Estimated by a model fitted to DFT

| Compound | Space group | System | Method | Remark | Result |
|---|---|---|---|---|---|
| w-AlN | - | Ga_Al-Li_i pair | ML-estimated HSE06 | - | complex binding energy with E_F at the conduction band's bottom 0.59 eV |
| HfO2 | Pca21 | complex of S at an O site and a Te_O substitution | surrogate HSE06 | shallow levels aren't counted | +4/+2 transition level relative to the CBM (downward) 4.38 eV |
| 4H-SiC | - | Au_C-P_Si pair | ML-predicted HSE06 | - | binding energy for all-neutral constituents 3.14 eV |
| sapphire (Al2O3) | - | complex of Sc occupying one Al site and the O interstitial at nearest-neighbour separation | surrogate HSE06 | - | binding energy of the +2 complex 0.55 eV |
| wurtzite GaN | - | first-neighbour pair formed by one Ga atom in an interstitial position and Ge occupying one Ga site | ML-estimated HSE06 | - | binding energy evaluated at mid-gap -1.02 eV |
| quartz (SiO2) | P3221 | Mg_Si-Y_Si pair | ML-estimated HSE06 | - | binding energy (Fermi level at mid-gap) -0.29 eV |